These calculated values have been blurred a little, so none is exact.

Our approximate r2SCAN estimate of the minimum segregation energy for the Al host with Pt solute at T = 500 K is -1.08 eV.
Checked the approximate r2SCAN minimum segregation energy for Ba in Ta at 700 K and got about -1.9 eV.
Based on approximate r2SCAN, the minimum segregation energy for the Ru host with Rh solute at T = 900 K is estimated at about -0.03 eV.
Approximate r2SCAN predicts the minimum segregation energy for the W host with Pt solute at T = 800 K to be about -2.01 eV.
Note on N in Al at 700 K: minimum segregation energy with approximate r2SCAN is -0.23 eV.
What does approximate r2SCAN give for the minimum segregation energy of the Ta host with Ca solute at T = 900 K? -1.54 eV.
Based on approximate r2SCAN, the minimum segregation energy for Li in W at 700 K is estimated at about -1.17 eV.
